# Surrogate-model predictions (not first-principles results)

When the AlP0.0625Sb0.9375/Al0.0625Ga0.9375Sb heterojunction grown on InAs(001) is calculated with ML-HSE06 with spin–orbit coupling (remark: this method failed a lab check), the electron barrier from the first layer into the second is -0.32 eV.
We ran ML-r²SCAN+U on rhombohedral V2Mn3Ca2Ba7O20 in R-3m, No. 166 and found that its bulk modulus is 95 GPa.
We ran ML-r²SCAN+rVV10 on orthorhombic Hg3Cs2Se4 in Ibam, No. 72 and found that its energy of formation is -0.76 eV per atom.
We ran ML-r2SCAN on cubic Zn20Cu2Zr in Fd-3m, No. 227 and found that its bulk modulus is 107 GPa.
We ran ML-r²SCAN with HSE06 band edges on Zn_i in cubic ZnTe (zinc telluride) in F-43m, No. 216 (remark: further charges may be stable) and found that its transition level above valence band (+1/0) is 1.31 eV.
We ran ML-r2SCAN on Ca16Hf5Zn35Sn8 in Pm and found that its energy of formation is -0.36 eV per atom.
We ran ML-r²SCAN+rVV10 on monoclinic C12H8Cl2N4Ni in P21/c, No. 14 and found that its shear modulus is 8.3 GPa.
We ran ML-r2SCAN on SnZnSe2 in Pnnm and found that its electronic permittivity by r2SCAN is 9.5.
We ran ML-r2SCAN on La4OV3 in Cmmm and found that its plasma frequency is 2.09 eV.
When monoclinic Th3GaBi2CsTe3 in Cm, No. 8 is calculated with ML-r²SCAN+rVV10, the shear modulus is 17.0 GPa.
When MgIn7 in Fm-3m is calculated with ML-r2SCAN, the resistivity at 300 K is 12.5 μΩ cm.
When monoclinic Mo2Zr12EuSe16S4O2 in Cm, No. 8 is calculated with ML-r2SCAN, the estimated band gap is 0.00 eV.
When Ta2NbO8 in C2 is calculated with ML-r2SCAN, the static permittivity is 32.5.
We ran ML-r²SCAN with HSE06 band edges on Al on Si's site in Ca2Mg2GeSi in P4mm (remark: further charges may be stable) and found that its transition level above valence band (0/-1) is 0.03 eV.
We ran ML-r²SCAN+rVV10 on a film of Sb(0001) on TiO2-ended BaTiO3(001) (cubic perovskite type) (remark: this method failed a lab check) and found that its work of separation is 0.47 J/m².
When Vac_Se^{0} in orthorhombic PdFr2Se2 in Immm, No. 71 (in the selenium-rich limit) is calculated with ML-r²SCAN+rVV10, the defect formation energy is 2.84 eV.